Values estimated by a neural network for known or invented materials (not first-principles results):

Calculations on the (110) surface of CrLiSi₂O₆ in P2₁/c (from the bulk band edges) with ML-HSE06 yield a valence band maximum below the vacuum level of 8.1 eV.

With an ML model of a dielectric-dependent hybrid+SOC, we obtain for the SrSnO₃–NaTaO₃ heterointerface (substrate: NdGaO₃(001)) (remark: this method failed a lab check) a conduction band offset Ec(NaTaO₃) − Ec(SrSnO₃) of -0.1 eV.